Output of a DFT surrogate for real and hypothetical materials:

With ML-r²SCAN+rVV10, we obtain for K3TlSb8S14 (C2/c) a θD of 184 K. Calculations on Ti2NbIn (Fm-3m) with ML-r2SCAN yield a specific heat capacity at constant volume cV (T = 298 K) of 0.308 J/(g K).